Formula & Symmetry & Functional & Result \\
\hline
Ra3Y2Cu2PtO10 & C2/m & ML-DFT-r2SCAN & mean linear thermal expansion at 300 K 10.5 ppm/K \\
CuC5 (copper carbide) & Cmcm & ML-r2SCAN, quasi-harmonic to first order & mean linear thermal expansion at 300 K by r2SCAN 8.5 10⁻⁶/K \\